Estimated by a model fitted to DFT

Formula	Space group	Case	Functional	Result
m-hafnium oxide	-	Hf-site P adjacent to a Li interstitial defect	surrogate hybrid DFT (HSE06)	binding energy for Fermi level at the host's own trapped hole's level (positive means attraction) 0.53 eV
wurtzite GaN	P63mc	vacancy of Ga next to a vacancy of Ga	estimated hybrid DFT (HSE06)	binding energy for (Va_Ga-Va_Ga)′′ formed from Va_Ga′ + Va_Ga′ (positive means attraction) 0.76 eV
diamond cubic Si	Fd-3m	Se on Si's site next to interstitial Cu	estimated hybrid DFT (HSE06)	binding energy for (Se_Si-Cuᵢ)× formed from Se_Si× + Cuᵢ× (positive means attraction) 0.78 eV
zinc blende Si₀.₅Ge₀.₅	-	Si-site B adjacent to Si-site Zn, alloy with ordered site occupancy	surrogate hybrid DFT (HSE06)	binding energy for (B_Si-Zn_Si)× formed from B_Si′ + Zn_Si× + h⁺ (positive means attraction) 0.17 eV
alpha-alumina	-	Al-site Be adjacent to a vacant Al site	ML-predicted hybrid DFT (HSE06)	binding energy for Fermi energy at the valence band edge (positive means attraction) -0.15 eV
aluminum nitride (AlN)	-	Al-site C adjacent to Al-site Fe	estimated hybrid DFT (HSE06)	binding energy for (C_Al-Fe_Al)× formed from C_Al• + Fe_Al′ (positive means attraction) 1.05 eV
4H-silicon carbide	-	C-site Ba adjacent to C-site Cl	ML-estimated hybrid DFT (HSE06)	binding energy for (Ba_C-Cl_C)•• formed from Ba_C× + Cl_C•• (positive means attraction) 1.76 eV
cubic Y2O3	Ia-3	Zn on Y's site next to interstitial Cl	estimated hybrid DFT (HSE06)	binding energy for neutral pair from neutral constituents (positive means attraction) 2.15 eV
beta-gallium oxide	#12	Ga-site Mo adjacent to Ga-site Zn	ML-predicted hybrid DFT (HSE06)	binding energy for (Mo_Ga-Zn_Ga)× formed from Mo_Ga• + Zn_Ga′ (positive means attraction) 0.51 eV
monoclinic zirconia	-	Zr-site Ba adjacent to Zr-site Ti	ML-hybrid DFT (HSE06)	binding energy for neutral pair from neutral constituents (positive means attraction) 1.01 eV
MgO	Fm-3m	Cd on Mg's site next to Fe on Mg's site	ML-estimated hybrid DFT (HSE06)	binding energy for (Cd_Mg-Fe_Mg)• formed from Cd_Mg× + Fe_Mg• (positive means attraction) 0.12 eV
h-BN	P63/mmc	Na on B's site next to Sn on B's site	ML-estimated hybrid DFT (HSE06)	binding energy for (Na_B-Sn_B)′ formed from Na_B′′ + Sn_B• (positive means attraction) 2.4 eV
α-quartz SiO2	P3221	Cu on Si's site next to interstitial Fe	ML-hybrid DFT (HSE06)	binding energy for (Cu_Si-Feᵢ)′′′ formed from Cu_Si′′′ + Feᵢ× (positive means attraction) 1.07 eV